These calculated values have been blurred a little, so none is exact

We ran approximate HSE06 on N at a site normally held by O in the first coordination shell of the Ca_Al substitutional defect in α-Al2O3 (R-3c) and found that its thermodynamic charge transition level (0/-1) from the valence band is 2.29 eV.

When Sc on Hf's site next to Sc on Hf's site in monoclinic HfO2 is calculated with approximate HSE06, the binding energy evaluated at the conduction band's bottom is -0.59 eV.